Estimates from a network trained on simulations for known or invented materials (not first-principles results):

At the ML-r2SCAN on a learned potential's paths level, vacancy-mediated Ni self-diffusion in AuCo2CuNi3 (Fm-3m, #225) (path: the easiest) shows a migration barrier of 1.1 eV.
At the ML-r2SCAN on a learned potential's paths level, interstitial La diffusion in La3O6Sc (Ia-3, #206) (ion charge: 3, path: the easiest) shows a migration barrier of 1.0 eV.
At the ML-r2SCAN on a learned potential's paths level, interstitial Se diffusion in Cd4SSe3 (P-43m, #215) (ion charge: 1, path: the easiest) shows a migration barrier of 0.4 eV.
According to ML-HSE06 on a learned potential's paths, interstitial Gd diffusion in Bi3Cl4GdO4 (Pmm2, #25) (ion charge: 2, path: the easiest) has a migration barrier of 1.9 eV.
At the ML-r2SCAN+U on a learned potential's paths level, vacancy-mediated O self-diffusion in AsCo2Fe4O18TaTi3 (P63/m, #176) (ion charge: -2, path: the easiest) shows a migration barrier of 0.9 eV.
At the ML-HSE06 on a learned potential's paths level, S migration by the vacancy mechanism in CsInS2 (P63/mmc) (charge: -2, path: the easiest) shows a migration barrier of 0.7 eV.
At the ML-r2SCAN on a learned potential's paths level, vacancy-mediated Ru self-diffusion in Ru7Zr (P-6m2, #187) (path: the easiest) shows a migration barrier of 1.7 eV.
According to ML-HSE06 on a learned potential's paths, Ba migration by the interstitial mechanism in BaAl2O4 (P6322) (charge: 2, path: the easiest) has a migration barrier of 1.1 eV.
At the ML-r2SCAN on a learned potential's paths level, vacancy-mediated Ga self-diffusion in Au2Ga2Li (P4/nmm, #129) (path: the easiest) shows a migration barrier of 0.5 eV.
According to ML-r2SCAN on a learned potential's paths, vacancy-mediated C self-diffusion in C6Pb2Zr7 (R-3m, #166) (path: the easiest) has a migration barrier of 3.2 eV.
According to ML-HSE06 on a learned potential's paths, interstitial Al diffusion in Al2MoO6 (P21/c, #14) (ion charge: 3, path: the easiest) has a migration barrier of 1.4 eV.
According to ML-r2SCAN on a learned potential's paths, Ca migration by the interstitial mechanism in Ba2Ca3Sb4 (Amm2) (charge: 3, path: the easiest) has a migration barrier of 0.6 eV.
According to ML-r2SCAN+rVV10 on a learned potential's paths, Sn migration by the interstitial mechanism in InSnSe (R-3m) (path: the easiest) has a migration barrier of 0.4 eV.
According to ML-r2SCAN on a learned potential's paths, vacancy-mediated Mn self-diffusion in Mg2MnO6Sn (R3, #146) (ion charge: 2, path: the easiest) has a migration barrier of 3.1 eV.
According to ML-r2SCAN on a learned potential's paths, Sn migration by the vacancy mechanism in BeCdSn2As4 (I-42m) (charge: 2, path: the easiest) has a migration barrier of 1.5 eV.
According to ML-r2SCAN on a learned potential's paths, vacancy-mediated Ce self-diffusion in Ce3In3Lu2O18W2 (P-1, #2) (ion charge: 3, path: the easiest) has a migration barrier of 2.8 eV.
At the ML-r2SCAN on a learned potential's paths level, vacancy-mediated B self-diffusion in AlB4Li (P6/mmm, #191) (path: the easiest) shows a migration barrier of 1.8 eV.
According to ML-r2SCAN+U on a learned potential's paths, interstitial Sr diffusion in BaFe4O7Sr (Cc, #9) (ion charge: 2, path: the easiest) has a migration barrier of 0.8 eV.
According to ML-r2SCAN on a learned potential's paths, O migration by the vacancy mechanism in Gd4NiSi3O13 (P41) (charge: -2, path: the easiest) has a migration barrier of 0.6 eV.
According to ML-HSE06 on a learned potential's paths, interstitial Se diffusion in CuNaSe (Pnma, #62) (path: the easiest) has a migration barrier of 0.5 eV.
At the ML-r2SCAN on a learned potential's paths level, vacancy-mediated Al self-diffusion in AlGaSe3 (Cc, #9) (ion charge: 2, path: the easiest) shows a migration barrier of 1.1 eV.
According to ML-r2SCAN+rVV10 on a learned potential's paths, vacancy-mediated Cu self-diffusion in AlAs4Cu (P41, #76) (ion charge: 2, path: the easiest) has a migration barrier of 1.3 eV.
According to ML-HSE06 on a learned potential's paths, vacancy-mediated In self-diffusion in GaInSb2 (P-4m2, #115) (ion charge: 3, path: the easiest) has a migration barrier of 1.6 eV.
According to ML-r2SCAN on a learned potential's paths, interstitial Mg diffusion in magnesium oxide (Fm-3m, #225) (ion charge: 2, path: the easiest) has a migration barrier of 0.9 eV.